Estimated by a model fitted to DFT

{"formula": "yttrium(0001)/MnP-structured platinum silicide (210) interface", "xc": "surrogate r2SCAN+rVV10", "remark": "this method has passed no lab check, and failed one on pairs that react", "separation work [J m-2]": 3.44}
{"formula": "Zr5Ge3(10-10) (P63/mcm)/Bi2Al4O9(010) (Pbam)", "xc": "surrogate r2SCAN+rVV10", "remark": "this method failed a lab check: work of separation", "ideal work of separation (W_sep) [J m-2]": 2.7}
{"formula": "P4/mbm V3B2(100) on Cmcm CaTi2O4(001)", "xc": "surrogate r2SCAN+rVV10", "ideal work of separation (W_sep) [J m-2]": 2.67}
{"formula": "Ti2AlC(0001) (P63/mmc)/PrMg2(100) (Fd-3m)", "xc": "surrogate r2SCAN+rVV10", "ideal work of separation (W_sep) [J m-2]": 2.7}
{"formula": "V3B2(201) (P4/mbm)/calcium stannate (10-14) (R-3)", "xc": "surrogate r2SCAN+rVV10", "remark": "this method failed a lab check: work of separation", "ideal work of separation (W_sep) [J m-2]": 2.98}
{"formula": "barium stannate (100) (Pm-3m)/AlGaN2(100) (Pmc21) [wurtzite (11-20)]", "xc": "surrogate r2SCAN+rVV10", "ideal work of separation (W_sep) [J m-2]": 2.17}
{"formula": "lutetium nitride (100) (Fm-3m)/Y3TaO7(010) (C2221)", "xc": "surrogate r2SCAN+rVV10", "ideal work of separation (W_sep) [J m-2]": 0.76}
{"formula": "Mo3B2(110) (P4/mbm)/scandium antimonide (100) (Fm-3m)", "xc": "surrogate r2SCAN+rVV10", "ideal work of separation (W_sep) [J m-2]": 2.64}
{"formula": "Fd-3m LaPt2(110) on P4/nmm CaHCl(001)", "xc": "surrogate r2SCAN+rVV10", "remark": "this method failed a lab check: work of separation", "ideal work of separation (W_sep) [J m-2]": 0.49}
{"formula": "trinickel phosphide (101) (I-4)/LaZn5(0001) (P6/mmm)", "xc": "surrogate r2SCAN+rVV10", "ideal work of separation (W_sep) [J m-2]": 3.01}
{"formula": "Cmcm Pd3Te2(010) on Pnma Sb2Se3(100)", "xc": "surrogate r2SCAN+rVV10", "remark": "this method failed a lab check: work of separation", "ideal work of separation (W_sep) [J m-2]": 0.65}
{"formula": "magnesium tetraboride (001) (Pnma)/calcium dialuminate (100) (C2/c)", "xc": "surrogate r2SCAN+rVV10", "ideal work of separation (W_sep) [J m-2]": 1.31}
{"formula": "yttrium disilicide (001) (I41/amd)/aluminum arsenide (110) (F-43m)", "xc": "surrogate r2SCAN+rVV10", "remark": "this method failed a lab check: work of separation", "ideal work of separation (W_sep) [J m-2]": 0.96}
{"formula": "iron diarsenide (010) (Pnnm)/calcium orthovanadate (201) (C2/m)", "xc": "surrogate r2SCAN+rVV10", "ideal work of separation (W_sep) [J m-2]": 0.5}
{"formula": "cerium(001)/molybdenum disilicide-structured tungsten disilicide (001) interface", "xc": "surrogate r2SCAN+rVV10", "remark": "this method has passed no lab check, and failed one on pairs that react", "separation work [J m-2]": 3.47}
{"formula": "Hf5Te4(100) (I4/m)/TiPtSn(110) (F-43m)", "xc": "surrogate r2SCAN+rVV10", "remark": "this method failed a lab check: work of separation", "ideal work of separation (W_sep) [J m-2]": 1.23}
{"formula": "Sr3P4(110) (Fdd2)/barium stannate (100) (Pm-3m)", "xc": "surrogate r2SCAN+rVV10", "ideal work of separation (W_sep) [J m-2]": 1.71}
{"formula": "Ir2Si(010) (Pnma)/ruthenium aluminide (110) (Pm-3m)", "xc": "surrogate r2SCAN+rVV10", "ideal work of separation (W_sep) [J m-2]": 5.11}
{"formula": "tungsten monoboride (001) (I41/amd)/zinc sulfide (100) (F-43m)", "xc": "surrogate r2SCAN+rVV10", "remark": "this method failed a lab check: work of separation", "ideal work of separation (W_sep) [J m-2]": 1}
{"formula": "Pm-3m NiAl(110) on P6422 TaSi2(10-10)", "xc": "surrogate r2SCAN+rVV10", "ideal work of separation (W_sep) [J m-2]": 2.98}
{"formula": "titanium disilicide (010) (Fddd)/rhodium(100) (Fm-3m)", "xc": "surrogate r2SCAN+rVV10", "ideal work of separation (W_sep) [J m-2]": 5.13}
{"formula": "Fm-3m YN(100) on P42/nmc ZrO2(001)", "xc": "surrogate r2SCAN+rVV10", "ideal work of separation (W_sep) [J m-2]": 1.68}
{"formula": "niobium triselenide (001) (P21/m)/Ca3SnO(100) (Pm-3m)", "xc": "surrogate r2SCAN+rVV10", "remark": "this method failed a lab check: work of separation", "ideal work of separation (W_sep) [J m-2]": 1.32}
{"formula": "F-43m AgI(110) on C2/m Ga2O3(100)", "xc": "surrogate r2SCAN+rVV10", "ideal work of separation (W_sep) [J m-2]": 0.21}